Values estimated by a neural network for known or invented materials (not calculations)

compound  space group  method  electron DOS effective mass [mₑ]
BaMoAsPO₈  P4mm, No. 99  ML-r2SCAN+U  10.2